Surrogate-model predictions

Ga occupying one C site as a nearest neighbour of a vacant C site in cubic diamond (C) was studied in ML-estimated HSE06, where its binding energy, neutral complex from neutral partners equals 7.66 eV.

A Li atom occupying a Hf site paired with an extra, interstitial N atom in monoclinic HfO2 was studied in estimated HSE06, where its binding energy of the neutral pair equals 5.15 eV.

Within ML-estimated HSE06, the Ag_Mo-Nb_Mo complex in bulk 2H-MoS2 is found to have a binding energy evaluated at the valence band's top of 0.31 eV.

Within surrogate HSE06, one Li atom in an interstitial position paired with an interstitial Ni atom at nearest-neighbour distance in zinc-blende InP (F-43m) (remark: shallow levels aren't counted) is found to have a +2/+1 level, VBM-referenced of 0.07 eV.